Surrogate-model predictions

Crystal & Case & Method & Remark & Double acceptor level (2-/-) above E$_{v}$ [eV] \\
\hline
beta-Si$_{3}$N$_{4}$ & Ga–B complex (Ga$_{Si}$–B$_{Si}$) & surrogate HSE06 hybrid DFT & shallow levels aren't counted & 1.65 \\